Calculated results with some random noise added

4H-silicon carbide in P6₃mc, No. 186, Hᵢ-Cl_{C}
functional: approximate hybrid DFT (HSE06)
E(2+/+) - E_VBM: 2.17 eV

hexagonal La2O3 in P-3m1, F on O's site next to interstitial O
functional: approximate hybrid DFT (HSE06)
remark: F_O–O_i(-1) has rearranged away from the named sites
pair binding energy (energy cost of separating the pair) for (F_{O}–Oᵢ)⁻ formed from F_{O}⁺ + Oᵢ²⁻: 1.08 eV

corundum (aluminum oxide), Zn_{Al}-Si_{Al}
functional: approximate hybrid DFT (HSE06)
remark: some electrons of Si_Al–Zn_Al(-4) may be the host's own; Si_Al–Zn_Al(-4) may not be converged
E(2-/4-) - E_VBM: 8.17 eV

ordered zinc-blende Si₀.₅Ge₀.₅, interstitial Ta (Taᵢ) diffusion, q = +1, unpaired electrons: 2
functional: approximate DFT (r2SCAN)
barrier to long-range migration in three dimensions: 1.99 eV

HfSiO4 in I41/amd, Al on Si's site next to Ti on Hf's site
functional: approximate hybrid DFT (HSE06)
pair binding energy (energy cost of separating the pair) for (Al_{Si}–Ti_{Hf})⁰ formed from Al_{Si}⁰ + Ti_{Hf}⁰: 0.17 eV

aluminum nitride, Hᵢ-V_{Al}
functional: approximate hybrid DFT (HSE06)
remark: v_Al can rearrange into a lower defect
pair binding energy (energy cost of separating the pair) for (V_{Al}–Hᵢ)⁻ formed from V_{Al}²⁻ + Hᵢ⁺: 3.84 eV

IGZO in P2/m, No. 10, Hᵢ-Zn_{Ga}, modeled as an ordered alloy
functional: approximate hybrid DFT (HSE06)
pair binding energy (energy cost of separating the pair) for (Zn_{Ga}–Hᵢ)⁺ formed from Zn_{Ga}⁰ + Hᵢ⁺: 0.09 eV

alpha-quartz SiO2 in P3221, C on O's site next to Mg on Si's site
functional: approximate hybrid DFT (HSE06)
remark: C_O–Mg_Si(-3) may not be converged
E(2-/3-) - E_VBM: 6.44 eV

titanium mononitride, migration of the Ni_{Ti}–V_{Ti} pair
functional: approximate DFT (r2SCAN)
barrier to long-range migration in three dimensions: 2.21 eV

gallium(III) nitride, V_{Ga}-As_{N}
functional: approximate hybrid DFT (HSE06)
remark: As_N–v_Ga(0) can rearrange into a lower defect; As_N–v_Ga can rearrange into a lower defect
E(0/-) - E_VBM: 1.97 eV

Ge in Fd-3m, Ga migration by the vacancy mechanism, diamond-cubic, on Ge's site, paired with a vacancy of Ge, charge -2, unpaired electrons: 1
functional: approximate hybrid DFT (HSE06)
remark: The final single points moved r2SCAN's barrier by -0.14 eV, so it depends on the k-points, or on which electronic state a run finds; At the lowest form or the saddle a carrier is only weakly bound, and spreads over much of the supercell; The program warned of excitonic_instability at the lowest form or on the highest hop, so an electronic state may not be the lowest
barrier to long-range migration in three dimensions: 1.05 eV

monoclinic HfO2 in P21/c, Lu on Hf's site next to Si on Hf's site
functional: approximate hybrid DFT (HSE06)
remark: the host may rearrange around Lu_Hf–Si_Hf(+1)
pair binding energy (energy cost of separating the pair) for (Lu_{Hf}–Si_{Hf})⁺ formed from Lu_{Hf}⁰ + Si_{Hf}⁺: 0.91 eV

baddeleyite (zirconium dioxide), Mg_{Zr}-F_{O}
functional: approximate hybrid DFT (HSE06)
pair binding energy (energy cost of separating the pair) for (F_{O}–Mg_{Zr})⁻ formed from F_{O}⁺ + Mg_{Zr}²⁻: 0.63 eV

ordered ferroelectric Hf₀.₅Zr₀.₅O₂, interstitial Sb (Sbᵢ) diffusion, q = -1
functional: approximate DFT (r2SCAN)
remark: In r2SCAN a form with the displaced host atom further from the guest, or the host further rearranged, lies up to 0.4 eV below the lowest compact form
migration barrier along [0 0 1]: 1.31 eV

nickel, interstitial C (Cᵢ) diffusion
functional: approximate DFT (r2SCAN)
barrier to long-range migration in three dimensions: 2.1 eV

zircon (ZrSiO₄), P_{Si}-P_{Si}
functional: approximate hybrid DFT (HSE06)
remark: some electrons of P_Si–P_Si(-4) may be the host's own; P_Si–P_Si(-4) may not be converged; some electrons of P_Si(-3) may be the host's own
pair binding energy (energy cost of separating the pair) for (P_{Si}–P_{Si})⁴⁻ formed from P_{Si}³⁻ + P_{Si}⁻: -0.31 eV

β-silicon nitride, O_{N}-Mg_{Si}
functional: approximate hybrid DFT (HSE06)
E(0/-) - E_VBM: 0.16 eV

magnesia, V_{O}-Ti_{Mg}
functional: approximate hybrid DFT (HSE06)
E(3+/2+) - E_VBM: 2.61 eV

silicon, Se_{Si}-Ge_{Si}
functional: approximate hybrid DFT (HSE06)
E(+/0) - E_VBM: 1.02 eV

cubic scandia, V_{Sc}-N_{O}
functional: approximate hybrid DFT (HSE06)
E(3-/4-) - E_VBM: 4.12 eV

bixbyite indium(III) oxide in Ia-3, No. 206, Zr_{In}-Sn_{In}
functional: approximate hybrid DFT (HSE06)
pair binding energy (energy cost of separating the pair) for Fermi level in the middle of the gap: -0.06 eV

zinc-blende GaAs in F-43m, Ga on As's site next to interstitial Li
functional: approximate hybrid DFT (HSE06)
E(+/0) - E_VBM: 0.1 eV

diamond (carbon), S_{C}-S_{C}
functional: approximate hybrid DFT (HSE06)
pair binding energy (energy cost of separating the pair) for (S_{C}–S_{C})⁰ formed from S_{C}⁰ + S_{C}⁰: 2.16 eV

rutile SnO2 in P42/mnm, F on O's site next to a vacancy of O
functional: approximate hybrid DFT (HSE06)
pair binding energy (energy cost of separating the pair) for Fermi level in the middle of the gap: -0.61 eV